ML estimates for real and hypothetical materials (not calculations)

[ML-HSE06+SOC] Al0.3125In0.6875As/In0.8125Al0.125Ga0.0625As0.875Sb0.125, strained to InP (001) (remark: this method failed a lab check): electron barrier from the first layer into the second = -0.2 eV
[ML-r2SCAN] Pb2MoO(PoO4)2 in P21/c: hole mass = 3.0 m_e
[ML-r2SCAN] Au-Tl-Bi compound Au2TlBi2 in C2/m, no. 12: plasma frequency = 5.1 eV
[ML-r²SCAN+rVV10 with HSE06 band edges] NbN (100)/1L-SnS junction (remark: this method failed a lab check): electron barrier = 0.5 eV
[ML-r²SCAN+rVV10] rhombohedral B13C2 (01-12) on top of rhombohedral LaSb5O12 (10-14) (remark: this method failed a lab check): work of separation = 3.3 J/m²
[ML-r²SCAN+rVV10] melt-quenched amorphous (HfO2)0.75(CaO)0.25 (remark: a learned potential made the glass): formation energy = -3.7 eV/atom
[ML-r²SCAN+rVV10 with HSE06 band edges] rhombohedral KYS2 (10-11)/tetragonal Cs2HgO2 (001) interface: valence offset (film less substrate) = -0.9 eV
[ML-r²SCAN+rVV10 with HSE06 band edges] Nb(110) on YAlO3(001) (orthorhombic perovskite structure): electron barrier = 2.8 eV
[ML-HSE06] AuGaZrO4 (gold gallium zirconium oxide) in P2/c, no. 13, (011) surface, from the bulk band edges: ionization potential = 6.1 eV
[ML-r2SCAN] Al4 Au3 Hg2 Sr5 Zn1 in P-4m2, no. 115: plasma frequency = 3.6 eV
[ML-r2SCAN] ZnGeN2 in R-3m, (01-18) surface: ionization potential = 4.9 eV
[ML-r2SCAN] Sr3Al4O9 (strontium aluminum oxide) in P-1, no. 2: static dielectric constant = 8
[ML-r2SCAN] C8 Mo6 Ni1 Se1 in I4mm, no. 107: plasma frequency = 3.4 eV
[ML-r2SCAN] Sc21 Si10 Te2 Zn2 in Pm, no. 6: shear modulus = 56 GPa
[ML-r2SCAN] Zr-Ni-Pt compound Zr2NiPt3 in Pmm2, no. 25, neutral Ni vacancy, μ_Ni at the Ni-rich limit: formation energy = 1.1 eV
[ML-r²SCAN+rVV10] Cd1 Cl4 Ga3 I9 Sn1(100) surface in C2/m, no. 12: surface energy = 0.1 J/m2
[ML-r2SCAN] magnesium chromate (MgCrO4) in Cmcm, no. 63: bulk modulus = 72 GPa
[ML-r²SCAN+U] BaDy2MnO5 in Pnma: shear modulus = 67 GPa
[ML-r²SCAN+rVV10] Ag1 O3 Te1 Tl1 in Iba2, no. 45: formation energy = -0.9 eV/atom
[ML-r²SCAN+rVV10] Cr (110)/rutile-structured GeO2 (100) (remark: this method failed a lab check): work of separation = 2.8 J/m²
[ML-HSE06+SOC] Ga0.5625Al0.4375As/In0.0625Al0.5625Ga0.375As0.875P0.125, strained to GaAs (110) (remark: this method failed a lab check): hole barrier from the first layer into the second = 0.1 eV
[ML-r2SCAN] FeIn2Si2 in C2/m: plasma frequency = 3.5 eV
[ML-r²SCAN+rVV10 with HSE06 band edges] hexagonal WC (10-10)/hexagonal Li3P (0001) interface (remark: this method failed a lab check): electron barrier = 0.5 eV
[ML-r²SCAN+U] As6 Ni17 O32 in P2/m, no. 10: shear modulus = 76 GPa